A fitted model's guesses for known or invented materials (not calculations)

Formula, Space group, Method, Result
hexagonal Al3 Ga2 Pt1, "P63/mmc, no. 194", ML-r2SCAN, Poisson ratio 0.332
triclinic Ge8 H20 N6 O4 S2, "P-1, no. 2", ML-r2SCAN+rVV10, elastic constant (C12) 10 GPa